A fitted model's guesses for materials that may not exist (not simulated directly):

ML-r²SCAN+rVV10 run on Pnma ThS2(100) on P-3m1 SnS2(0001) (remark: this method failed a lab check) finished: work per unit area to separate the interface into two free surfaces = 0.2 J/m2
ML-r²SCAN+rVV10 run on cubic MgAg(100) on a cubic SrSe(100) substrate (remark: this method failed a lab check) finished: work per unit area to separate the interface into two free surfaces = 0.7 J/m2
ML-r²SCAN+rVV10 run on I41/amd YPO4(100) on P63/mmc Ti2AlC(0001) (remark: this method failed a lab check) finished: work per unit area to separate the interface into two free surfaces = 2.2 J/m2
ML-r²SCAN+rVV10 run on tetragonal MoO2(101) on a tetragonal TiH2(112) substrate (remark: this method failed a lab check) finished: work per unit area to separate the interface into two free surfaces = 2.9 J/m2
ML-r²SCAN+rVV10 run on cubic HoTl(110) on a cubic Dy2O3(110) substrate (remark: this method failed a lab check) finished: work per unit area to separate the interface into two free surfaces = 1.9 J/m2
ML-r²SCAN+rVV10 run on monoclinic Pd7Se2(100) on a rhombohedral Ni3Se2(10-11) substrate (remark: this method failed a lab check) finished: work per unit area to separate the interface into two free surfaces = 1.7 J/m2
ML-r²SCAN+rVV10 run on Fdd2 Au2O3(010) on P63/m Si3N4(10-10) (remark: this method failed a lab check) finished: work per unit area to separate the interface into two free surfaces = 3.0 J/m2
ML-r²SCAN+rVV10 run on orthorhombic InVO4(011) on a tetragonal Bi2O2Se(101) substrate (remark: this method failed a lab check) finished: work per unit area to separate the interface into two free surfaces = 0.6 J/m2